Surrogate-model predictions

- InGaZnO4 (P2/m), Na on Ga's site next to Si on In's site, an ordered alloy: ML-predicted HSE06 pair binding energy for Na_Ga′′ + Si_In• -> (Na_Ga–Si_In)′ (positive means attraction) 0.99 eV
- alpha-quartz SiO2 (P3221), substitutional niobium impurity at the silicon site adjacent to interstitial fluorine: ML-HSE06 pair binding energy for neutral pair from neutral constituents (positive means attraction) 4.58 eV
- HfZrO4 (Pc), substitutional carbon impurity at the oxygen site adjacent to a substitutional lutetium impurity at the zirconium site, ordered mixed crystal: ML-predicted HSE06 pair binding energy for C_O× + Lu_Zr′ -> (C_O–Lu_Zr)′ (positive means attraction) 0.1 eV
- corundum (Al2O3), substitutional beryllium impurity at the aluminum site adjacent to a substitutional lanthanum impurity at the aluminum site: ML-estimated HSE06 pair binding energy for Be_Al• + La_Al× -> (Be_Al–La_Al)• (positive means attraction) 1.33 eV